# Surrogate-model predictions for real and hypothetical materials (not first-principles results)

Crystal	Functional	Remark	Result
B16Fe21Ga8Ni55 glass	ML-DFT (r2SCAN)	a learned potential made the glass	density ρ 8.17 g/cm3
Al34Ni51Si15 glass	ML-DFT (r2SCAN)	a learned potential made the glass; the modulus is about 15% above a fully relaxed glass's	tensile modulus 144 GPa